Machine-learning estimates for known or invented materials.

According to ML-r²SCAN+rVV10, glassy B$_{14}$Sb$_{51}$Te$_{35}$ (remark: a learned potential made the glass) has a density of 5.68 g/cm3. At the ML-DFT-r2SCAN level, non-crystalline B$_{7}$Fe$_{79}$P$_{14}$ (remark: a learned potential made the glass) shows a density of 7.16 g/cm3. At the ML-r²SCAN+rVV10 level, glassy SiZrO$_{x}$N$_{y}$ (Si:Zr = 93:7, O:N = 41:59) (remark: a learned potential made the glass) shows a density of 3.03 g/cm3. According to ML-r²SCAN+rVV10, glassy Si$_{0.4}$P$_{0.24}$Ta$_{0.24}$B$_{0.12}$O$_{2.18}$ (remark: a learned potential made the glass) has a density of 3.59 g/cm3. At the ML-r²SCAN+rVV10 level, glassy Al$_{0.61}$Zr$_{0.28}$Si$_{0.11}$O$_{1.695}$ (remark: a learned potential made the glass) shows a density of 3.82 g/cm3. According to ML-DFT-r2SCAN, amorphous Ti48Al31Lu21 (remark: a learned potential made the glass) has a density of 6.02 g/cm3. According to ML-r²SCAN+rVV10, amorphous Ni84Ge16 oxide (remark: a learned potential made the glass) has a density of 5.43 g/cm3. According to ML-r²SCAN+rVV10, amorphous Si80La10Al10 oxynitride with 53% N (remark: a learned potential made the glass) has a density of 3.31 g/cm3. At the ML-r²SCAN+rVV10 level, glassy GaTaO$_{x}$N$_{y}$ (Ga:Ta = 70:30, O:N = 63:37) (remark: a learned potential made the glass) shows a density of 6.57 g/cm3. At the ML-r²SCAN+rVV10 level, glassy Hf$_{0.48}$Nb$_{0.31}$Zn$_{0.21}$O$_{1.945}$ (remark: a learned potential made the glass) shows a density of 7.17 g/cm3. According to ML-r²SCAN+rVV10, glassy Ga$_{17}$Nb$_{13}$S$_{68}$Si$_{2}$ (remark: a learned potential made the glass) has a density of 3.08 g/cm3. At the ML-r²SCAN+rVV10 level, glassy Ti$_{0.82}$Te$_{0.18}$O$_{2}$ (remark: a learned potential made the glass) shows a density of 4.25 g/cm3.